| formula | space group | method | result |
|---|---|---|---|
| cobalt gold phosphide Co6AuP4 | No. 187 | ML-DFT (r2SCAN) | λ × ρ0 31.1 ×10⁻¹⁶ Ω m² |
| Sc8GeSe4S3 | No. 166 | ML-DFT (r2SCAN) | reflectance at a wavelength of 550 nm 29.0 % |